Learned estimates of DFT results for real and hypothetical materials (not first-principles results)

Within ML-r2SCAN+rVV10, amorphous Sr0.61Al0.39Ox (remark: a learned potential made the glass) is found to have a gravimetric density of 4.0 g/cm³. Within ML-r2SCAN+rVV10, amorphous Ti0.68Al0.32Ox (remark: a learned potential made the glass) is found to have a gravimetric density of 3.7 g/cm³.